Surrogate-model predictions for possibly hypothetical materials (not calculations):

## BaSr3Pd2 (P-3m1, #164)
ML-r2SCAN+rVV10 results
formation energy per atom: -0.39 eV/atom